These calculated values have been blurred a little, so none is exact

Crystal; System; Functional; +2/+1 charge-state transition energy above the VBM [eV]
4H-SiC; 1NN complex of the C vacancy with substitutional As on the Si site; approximate HSE06; 0.49